Neural-network predictions (not calculations).

At the ML-r2SCAN level, Rh₂IrNi₇Zn [C2/m] shows a formation energy with spin-orbit coupling of -0.02 eV/atom.